Calculated results with some random noise added

According to approximate HSE06, Ca on Zr's site next to Y on Zr's site in monoclinic ZrO2 (remark: the host may rearrange around Ca_Zr–Y_Zr(0); the host may rearrange around Ca_Zr–Y_Zr(-1)) has a transition level above valence band (0/-1) of 0.98 eV.
According to approximate HSE06, Bi on Si's site next to interstitial Si in diamond cubic Si (Fd-3m) has a pair binding energy (Bi_Si(+1) + Si_i(+2) → Bi_Si–Si_i(+3)) of -0.63 eV.
At the approximate HSE06 level, the interstitial H atom, q = -1 in La2O3 (hexagonal) shows a long-range migration barrier (within the (0 0 1) plane) of 1.24 eV.
According to approximate HSE06, the Nb_Hf substitutional defect immediately neighbouring Mg on the Hf sublattice in monoclinic HfO2 has a neutral complex dissociation energy of 2.62 eV.
At the approximate HSE06 level, the nearest-neighbour configuration of N on the O sublattice and Ca at a site normally held by La in rhombohedral perovskite LaAlO3 (remark: Ca_La–N_O(+6) may not be converged; Ca_La–N_O(+5) may not be converged) shows a position of the +6/+5 level above the VBM of -0.01 eV.
At the approximate HSE06 level, Zn on the Ga sublattice and the Sn_Ga substitutional defect side by side in wurtzite GaN (P63mc) shows a binding energy with pair and constituents neutral of 3.15 eV.
At the approximate HSE06 level, F on O's site next to Ge on Al's site in α-Al2O3 (remark: some electrons of F_O–Ge_Al(-3) may be the host's own) shows a transition level below conduction band (0/-3) of 0.51 eV.
According to approximate r2SCAN, Ca on In moving with a neighbouring V_In carrying total charge -4 in In2O3 (Ia-3) (bixbyite) (remark: The guest and the vacancy have formal charges of one sign, so they may repel, and be kept together only by the definition) has a rate-limiting migration barrier (in all three dimensions) of 2.09 eV.
According to approximate HSE06, P on Si's site next to a vacancy of C in 4H-SiC (P63mc) has a ε(+1/0) referenced to the valence band edge of 1.78 eV.
At the approximate HSE06 level, the Si_Y substitutional defect immediately neighbouring the O vacancy in cubic Y2O3 (Ia-3) shows a depth of the +2/+1 level below the CBM of 1.78 eV.
At the approximate HSE06 level, Li on Be's site next to a vacancy of O in wurtzite BeO shows a thermodynamic 0/-1 level above the valence band of 4.83 eV.
At the approximate HSE06 level, one Al atom in place of a host Zn atom in the first coordination shell of Si substituting for Zn in wurtzite ZnO shows a binding energy for all-neutral constituents of -1.5 eV.